Estimates, from a fitted model

# ML-estimated band gap [electronvolts]
Zn3TeSe2: 2.3
In2I4O13: 4.2
ErB66: 0.9
triclinic Ba0.75Ca0.25Al2SiO6 (P1): 7.0
GaSb0.72Bi0.28: 0.27
Ag2NiO4: 0.69
rhombohedral Sr0.9Ca0.1SiF6 (R-3m): 11.1
Mg0.96Ca0.04O: 7.6
Li0.16Cs0.84Zn2B3O7: 4.9
Cd0.6Cu0.4O: 1.5
monoclinic TlFe5S8 (C2/m): 0.62
P1.8Nb1.2N5: 2.4
Ba0.8Sr0.2SiTe3: 1.5
Cu2OF2: 2.7
PrY3O6: 5.2
HoTaGeO6: 4.5
Ag1.222In4.487Ga0.7Se7.591: 1.3
GeS0.06Te0.94: 0.68
Mg0.37Sr0.7Ga1.94O4: 4.7
CsTaAl2O6: 5.1
monoclinic GdTlW2O8 (C2/c): 3.9
Ba1.92Mg0.08MnS3: 2.5
CsCuBr2: 3.9
Rb3Ag8S6: 1.3